Estimates from a network trained on simulations:

We ran ML-r2SCAN+rVV10 on tetragonal La10Y5CoIr2Se12 (I4/mmm, tetragonal) and found that its E_form is -1.9 eV atom⁻¹.